Machine-learning estimates, not calculations

## RuB2 (001) (Pmmn)/Ga2O3 (01-12) (R-3c)
surrogate r²SCAN+rVV10 results
remark: this method failed a lab check: work of separation
work of separation: 1.73 J/m²

## LiPd (10-10) (P-6m2)/PtS (110) (P4_2/mmc)
surrogate r²SCAN+rVV10 results
remark: this method failed a lab check: work of separation
work of separation: 2.18 J/m²

## Sn(100) on Al-ended Ti2AlC(0001) (211 MAX structure)
surrogate r²SCAN+rVV10 results
remark: this method has passed no lab check, and failed one on pairs that react
work of separation: 1.51 J/m²

## Pd3Te2 (010) (Cmcm)/Hf3Ge2 (111) (P4/mbm)
surrogate r²SCAN+rVV10 results
work of separation: 2.97 J/m²

## Fm-3m Pt(110) on P-6m2 ZrTe(10-11)
surrogate r²SCAN+rVV10 results
work of separation: 4.47 J/m²

## NbN (100) (Fm-3m)/PtCoO2 (11-20) (R-3m)
surrogate r²SCAN+rVV10 results
work of separation: 2.67 J/m²

## HfN (100) (Fm-3m)/Sr2TiO4 (001) (I4/mmm)
surrogate r²SCAN+rVV10 results
remark: this method failed a lab check: work of separation
work of separation: 1.13 J/m²

## W2B (001) (I4/mcm)/ZnIn2Te4 (100) (I-4)
surrogate r²SCAN+rVV10 results
remark: this method failed a lab check: work of separation
work of separation: 2.14 J/m²

## YPt2 (110) (Fd-3m)/AlP (110) (F-43m)
surrogate r²SCAN+rVV10 results
remark: this method failed a lab check: work of separation
work of separation: 2.33 J/m²

## BaO (100) (Fm-3m)/Mg3Sb2 (0001) (P-3m1)
surrogate r²SCAN+rVV10 results
work of separation: 1.16 J/m²

## Ta3Al2C (110) (P4_132)/Bi2Ir2O7 (110) (Fd-3m)
surrogate r²SCAN+rVV10 results
work of separation: 4 J/m²

## LuRh2 (111) (Fd-3m)/TiIr3 (111) (Pm-3m)
surrogate r²SCAN+rVV10 results
work of separation: 4.81 J/m²

## Pbam Y4C5(100) on I4/mmm NbGa3(101)
surrogate r²SCAN+rVV10 results
work of separation: 1.69 J/m²

## Ni3N (0001) (P6_322)/Bi (01-12) (R-3m)
surrogate r²SCAN+rVV10 results
work of separation: 2.46 J/m²

## Im-3m V(110) on Fm-3m Rb2PtCl6(110)
surrogate r²SCAN+rVV10 results
remark: this method failed a lab check: work of separation
work of separation: 2.06 J/m²

## ZnSiO3 (100) (C2/c)/MoS2 (0001) (R3m)
surrogate r²SCAN+rVV10 results
work of separation: 0.45 J/m²